- GaZn6Zr4F29 (R3, no. 146): ML-r2SCAN electronic dielectric constant 2.37
- MnCa2As2 (Ibam, no. 72): ML-HSE06 electronic dielectric constant 8.3
- Ba5SrMg2Ge4O16 (P2/c): ML-r2SCAN ε_elec from r2SCAN 3.35
- sodium molybdate (Pbam, no. 55): ML-HSE06 electronic dielectric constant 3.42
- Co2Hf2GeS (Pc, no. 7): ML-r2SCAN ε_elec from r2SCAN 19.5
- ordered CsNaZn1.5Hg1.5Te4 (Ibam, no. 72): ML-r2SCANh electronic dielectric constant 6.40
- NiCa4SbO8 (Cmmm, no. 65): ML-r2SCAN+U and HSE06 electronic dielectric constant 4.06
- Ba2Hf3O8 (C2/m): ML-HSE06 electronic dielectric constant 3.43
- Sc7ErY8Br48 (P-1, no. 2): ML-r2SCAN ε_elec from r2SCAN 3.47
- CoFeV4O12 (C2): ML-r2SCAN+U and HSE06 electronic dielectric constant 4.29
- PuKRbCl6 (P-31c, no. 163): ML-r2SCAN and r2SCAN+rVV10 electronic dielectric constant 2.61
- Zn3LaP3 (P6_3/mmc, no. 194): ML-HSE06 electronic dielectric constant 11.1
- ZnAg2GeS4 (I-4, no. 82): ML-r2SCAN ε_elec from r2SCAN 6.45
- UGeTe4 (Cmc2_1, no. 36): ML-r2SCAN electronic dielectric constant 12.3
- Sr2SnTe2S2 (P21/m): ML-HSE06 electronic dielectric constant 6.40
- Sn3FeYO8 (P2_1/c, no. 14): ML-r2SCAN electronic dielectric constant 4.89
- SnMgK2Te4 (I-42m, no. 121): ML-r2SCAN and r2SCAN+rVV10 electronic dielectric constant 6.29
- W2Ni3Sr8O17 (Cc, no. 9): ML-HSE06 electronic dielectric constant 3.97
- AuAc3SiSe7 (P6_3, no. 173): ML-r2SCAN ε_elec from r2SCAN 7.27
- V2ScO6 (Cm, no. 8): ML-HSE06 electronic dielectric constant 4.65
- Tl3BrF2 (P21/m): ML-r2SCAN and r2SCAN+rVV10 electronic dielectric constant 4.61
- Bi3GdO6 (R-3, no. 148): ML-r2SCAN electronic dielectric constant 5.23
- Zn4MnTbNaSe7 (P1, no. 1): ML-HSE06 electronic dielectric constant 5.74
- Li3AlLa2O6 (R32, no. 155): ML-r2SCAN electronic dielectric constant 3.93